Predictions of a model fitted to DFT (not calculations)

1. TiAlB4 in P6/mmm, (11-22) surface: ML-DFT (r2SCAN) workfunction 4.34 eV